Predictions of a model fitted to DFT for known or invented materials (not first-principles results).

Mn5Si3-type Y5Si3(0001) on tetragonal BiOCl(001)
functional: ML-r2SCAN+rVV10
remark: this method failed a lab check
work of separation: 1.48 J/m²

orthorhombic V6Si5(010) on orthorhombic AlGaN2(010) [wurtzite (10-10)]
functional: ML-r2SCAN+rVV10
remark: this method failed a lab check
work of separation: 2.57 J/m²

tetragonal Ga2AsP(001) [zincblende (100)] on orthorhombic SiSe2(110)
functional: ML-r2SCAN+rVV10
remark: this method failed a lab check
work of separation: 0.25 J/m²

cubic ScAuSn(100) on β-Co(100)
functional: ML-r2SCAN+rVV10
remark: this method failed a lab check
work of separation: 2.69 J/m²

tetragonal PtS(101) on cubic Co3O4(110), lattice match 2
functional: ML-r2SCAN+rVV10
remark: this method failed a lab check
work of separation: 1.44 J/m²

Fd-3m C(110) on P-3m1 MgBr2(0001)
functional: ML-r2SCAN+rVV10
remark: this method failed a lab check
work of separation: 0.23 J/m²

cubic Laves phase YRh2(110) on CrB-type NiB(010)
functional: ML-r2SCAN+rVV10
remark: this method failed a lab check
work of separation: 3.45 J/m²

tetragonal Ba3In2O6(001) on B1 LiF(100)
functional: ML-r2SCAN+rVV10
remark: this method failed a lab check
work of separation: 0.63 J/m²